Estimates for ideal, clean interfaces

## P-6m2 WC(11-20)/I4/mcm CuAl<sub>2</sub>(101) interface
ML-estimated r2SCAN+rVV10 results
ideal work of separation: 3.63 J/m²

## Pm-3n Nb<sub>3</sub>Te(100)/P6/mmm ZrB<sub>2</sub>(11-20) interface
ML-estimated r2SCAN+rVV10 results
ideal work of separation: 4.53 J/m²

## Im-3m V(111) on P-3m1 CaMg2As2(0001)
ML-estimated r2SCAN+rVV10 results
remark: this method failed a lab check: work of separation
ideal work of separation: 2.47 J/m²

## Hf(0001) on WSi2(001) (molybdenum disilicide structure)
ML-estimated r2SCAN+rVV10 results
remark: this method has passed no lab check, and failed one on pairs that react
ideal work of separation: 4.31 J/m²

## Fm-3m ScSe(100) on P63mc PbI2(0001) [4H polytype]
ML-estimated r2SCAN+rVV10 results
remark: this method failed a lab check: work of separation
ideal work of separation: 0.36 J/m²

## Cmcm CaPtO<sub>3</sub>(110)/R-3c LaAlO<sub>3</sub>(10-14) interface
ML-estimated r2SCAN+rVV10 results
ideal work of separation: 3.75 J/m²

## P2<sub>1</sub>/m ZrTe<sub>3</sub>(001)/P6<sub>3</sub>/mmc Ti<sub>2</sub>AlN(0001) interface
ML-estimated r2SCAN+rVV10 results
ideal work of separation: 2.42 J/m²

## P63/mmc Nb2AlC(0001) on Pm-3m PrHg(110)
ML-estimated r2SCAN+rVV10 results
ideal work of separation: 2.85 J/m²

## P6/mmm TaB2(10-12) on P6/mmm LaGa2(10-12)
ML-estimated r2SCAN+rVV10 results
ideal work of separation: 2.79 J/m²

## Fm-3m Ir(100) on P4/nmm BiOCl(001)
ML-estimated r2SCAN+rVV10 results
remark: this method failed a lab check: work of separation
ideal work of separation: 0.88 J/m²

## Pm-3m TbMg(100)/Pnma CaSnO<sub>3</sub>(001) interface
ML-estimated r2SCAN+rVV10 results
remark: this method failed a lab check: work of separation
ideal work of separation: 3.55 J/m²

## Fm-3m Ni(100)/I4/mmm VNi<sub>3</sub>(112) interface
ML-estimated r2SCAN+rVV10 results
ideal work of separation: 4.97 J/m²